Machine-learning estimates, not calculations

Calculations on Fm-3m YH2(110) on Ima2 Ca2Al2O5(010) with surrogate r²SCAN+rVV10 (remark: this method failed a lab check: work of separation) yield a work of separation of 1.67 J/m^2. Calculations on c-BN(110)/orthorhombic potassium peroxide (010) with surrogate r²SCAN+rVV10 yield a work of separation of 0.52 J/m^2. With surrogate r²SCAN+rVV10, we obtain for α-Pt2Si(100)/tetragonal barium tungstate (001) (remark: this method failed a lab check: work of separation) a work of separation of 0.56 J/m^2. With surrogate r²SCAN+rVV10, we obtain for cubic carbon(111)/hexagonal sodium arsenide (10-10) a work of separation of 0.9 J/m^2. Calculations on hexagonal ZrNi3(0001)/hexagonal vanadium phosphide (10-10) with surrogate r²SCAN+rVV10 yield a work of separation of 3.37 J/m^2. With surrogate r²SCAN+rVV10, we obtain for cubic LuPd(100)/rhombohedral gallium borate (10-11) (remark: this method failed a lab check: work of separation) a work of separation of 2.8 J/m^2. With surrogate r²SCAN+rVV10, we obtain for tetragonal tungsten monoboride (001)/silica(110) (I-42d) (remark: this method failed a lab check: work of separation) a work of separation of 1.55 J/m^2. Calculations on hexagonal manganese arsenide (10-10)/fcc lead(111) with surrogate r²SCAN+rVV10 yield a work of separation of 0.89 J/m^2.